SrPd2In5 (space group Immm) / ML-DFT (r2SCAN) / reflectivity for light of wavelength 633 nm: 70.2 %